{"compound": "I-42m Cu2ZnGeS4(001) on F-43m GaAs(110)", "method": "ML-r²SCAN+rVV10 with HSE06 band edges", "E_v(Cu2ZnGeS4) - E_v(GaAs) [eV]": 0.13}
{"compound": "P42/nmc HfO2(001) on P-3m1 SrMg2Sb2(0001)", "method": "ML-r²SCAN+rVV10 with HSE06 band edges", "E_v(HfO2) - E_v(SrMg2Sb2) [eV]": -4.82}
{"compound": "antifluorite K2Te(110) grown on rhombohedral InSe(0001)", "method": "ML-r²SCAN+rVV10 with HSE06 band edges", "E_v(K2Te) - E_v(InSe) [eV]": 0.68}
{"compound": "trigonal CaMg2As2(10-11) grown on orthorhombic BaMgF4(010)", "method": "ML-r²SCAN+rVV10 with HSE06 band edges", "E_v(CaMg2As2) - E_v(BaMgF4) [eV]": 6.80}
{"compound": "rhombohedral Bi2Se3(0001) grown on orthorhombic FeSe2(101)", "method": "ML-r²SCAN+rVV10 with HSE06 band edges", "E_v(Bi2Se3) - E_v(FeSe2) [eV]": -0.29}
{"compound": "cubic PbS(111) grown on hexagonal MoTe2(0001)", "method": "ML-r²SCAN+rVV10 with HSE06 band edges", "E_v(PbS) - E_v(MoTe2) [eV]": 0.93}
{"compound": "tetragonal SnO2(100) grown on cubic CeO2(110)", "method": "ML-r²SCAN+rVV10 with HSE06 band edges", "E_v(SnO2) - E_v(CeO2) [eV]": -0.85}
{"compound": "Fm-3m AgBr(110) on R-3c TeO3(0001)", "method": "ML-r²SCAN+rVV10 with HSE06 band edges", "E_v(AgBr) - E_v(TeO3) [eV]": 2.43}
{"compound": "stannite Cu2CdGeTe4(110) grown on SiC(110) (F-43m)", "method": "ML-r²SCAN+rVV10 with HSE06 band edges", "E_v(Cu2CdGeTe4) - E_v(SiC) [eV]": 1.37}
{"compound": "orthorhombic PbCl2(001) grown on SrGaAs(0001) (P63/mmc)", "method": "ML-r²SCAN+rVV10 with HSE06 band edges", "E_v(PbCl2) - E_v(SrGaAs) [eV]": -3.72}
{"compound": "fluorite ThO2(111) grown on tetragonal HfO2(100)", "method": "ML-r²SCAN+rVV10 with HSE06 band edges", "E_v(ThO2) - E_v(HfO2) [eV]": 0.03}
{"compound": "trigonal ZrS2(0001) grown on chalcopyrite CuBS2(110)", "method": "ML-r²SCAN+rVV10 with HSE06 band edges", "E_v(ZrS2) - E_v(CuBS2) [eV]": -0.64}
{"compound": "hexagonal MgTe(10-10) grown on rhombohedral YOF(0001)", "method": "ML-r²SCAN+rVV10 with HSE06 band edges", "E_v(MgTe) - E_v(YOF) [eV]": 2.80}
{"compound": "cubic GaP(110) grown on rhombohedral Bi2Te3(0001)", "method": "ML-r²SCAN+rVV10 with HSE06 band edges", "E_v(GaP) - E_v(Bi2Te3) [eV]": -0.01}
{"compound": "R-3m NaHoS2(0001) on P3221 SiO2(10-10)", "method": "ML-r²SCAN+rVV10 with HSE06 band edges", "remark": "4f levels left out", "E_v(NaHoS2) - E_v(SiO2) [eV]": 3.30}
{"compound": "cubic SiGe(110) grown on hexagonal MoSe2(0001)", "method": "ML-r²SCAN+rVV10 with HSE06 band edges", "E_v(SiGe) - E_v(MoSe2) [eV]": 0.37}
{"compound": "Pm-3m BaZrO3(110) on I-42d CdGeAs2(101), fit 2", "method": "ML-r²SCAN+rVV10 with HSE06 band edges", "E_v(BaZrO3) - E_v(CdGeAs2) [eV]": -2.76}
{"compound": "Pca21 ZrO2(100) on F-43m AlP(111)A, fit 2", "method": "ML-r²SCAN+rVV10 with HSE06 band edges", "E_v(ZrO2) - E_v(AlP) [eV]": -3.18}
{"compound": "tetragonal Sr2TiO4(001) grown on orthorhombic MgB4(101), coincidence cell 2", "method": "ML-r²SCAN+rVV10 with HSE06 band edges", "E_v(Sr2TiO4) - E_v(MgB4) [eV]": -3.69}
{"compound": "tetragonal Sm2O2Te(101) grown on cubic SrS(100)", "method": "ML-r²SCAN+rVV10 with HSE06 band edges", "remark": "4f levels left out", "E_v(Sm2O2Te) - E_v(SrS) [eV]": 1.26}
{"compound": "tetragonal ZnF2(110) grown on cubic RbAu(110)", "method": "ML-r²SCAN+rVV10 with HSE06 band edges", "E_v(ZnF2) - E_v(RbAu) [eV]": -5.17}
{"compound": "orthorhombic PdS2(001) grown on spinel ZnAl2S4(110)", "method": "ML-r²SCAN+rVV10 with HSE06 band edges", "E_v(PdS2) - E_v(ZnAl2S4) [eV]": 1.76}
{"compound": "tetragonal Cu2ZnGeSe4(001) grown on tetragonal BaWO4(001)", "method": "ML-r²SCAN+rVV10 with HSE06 band edges", "E_v(Cu2ZnGeSe4) - E_v(BaWO4) [eV]": 3.66}
{"compound": "Fm-3m Rb2Se(110) on P4mm BaTiO3(110)", "method": "ML-r²SCAN+rVV10 with HSE06 band edges", "E_v(Rb2Se) - E_v(BaTiO3) [eV]": 1.60}
{"compound": "monoclinic InGa3N4(010) [wurtzite (11-20)] grown on monoclinic Te2O5(001)", "method": "ML-r²SCAN+rVV10 with HSE06 band edges", "E_v(InGa3N4) - E_v(Te2O5) [eV]": 1.52}
{"compound": "cubic Gd2O3(110) grown on tetragonal CuGaSe2(110)", "method": "ML-r²SCAN+rVV10 with HSE06 band edges", "remark": "4f levels left out", "E_v(Gd2O3) - E_v(CuGaSe2) [eV]": -2.67}
{"compound": "orthorhombic TiP2S6(110) grown on rhombohedral CuAlO2(01-12)", "method": "ML-r²SCAN+rVV10 with HSE06 band edges", "E_v(TiP2S6) - E_v(CuAlO2) [eV]": -0.94}
{"compound": "cubic NaBr(100) grown on rhombohedral KErTe2(10-14)", "method": "ML-r²SCAN+rVV10 with HSE06 band edges", "remark": "4f levels left out", "E_v(NaBr) - E_v(KErTe2) [eV]": -2.88}
{"compound": "cubic CaO(100) grown on antifluorite Na2O(111)", "method": "ML-r²SCAN+rVV10 with HSE06 band edges", "E_v(CaO) - E_v(Na2O) [eV]": -0.37}
{"compound": "c-BN(110) grown on orthorhombic ScAlN2(010) [wurtzite (10-10)]", "method": "ML-r²SCAN+rVV10 with HSE06 band edges", "E_v(BN) - E_v(ScAlN2) [eV]": -0.47}
{"compound": "rhombohedral Sb2TeSe2(0001) grown on cubic CdTe(100)", "method": "ML-r²SCAN+rVV10 with HSE06 band edges", "E_v(Sb2TeSe2) - E_v(CdTe) [eV]": -0.27}
{"compound": "P41212 TeO2(101) on Pna21 CdP2(110)", "method": "ML-r²SCAN+rVV10 with HSE06 band edges", "E_v(TeO2) - E_v(CdP2) [eV]": -2.08}